Machine-learning estimates, not calculations

We ran surrogate r²SCAN+rVV10 on Pm-3m MgAu(110) on Fm-3m Pb(111) and found that its W_sep is 1.3 J/m2.
We ran surrogate r²SCAN+rVV10 on the Lu(10-10) (P6_3/mmc)/V(110) (Im-3m) interface and found that its W_sep is 3.6 J/m2.
When the Ru(0001) (P6_3/mmc)/InSe(0001) (R3m) interface is calculated with surrogate r²SCAN+rVV10 (remark: this method failed a lab check: work of separation), the W_sep is 1.2 J/m2.
When P212121 BeO2H2(001) on I4/mmm Na4OI2(001) is calculated with surrogate r²SCAN+rVV10, the W_sep is 0.5 J/m2.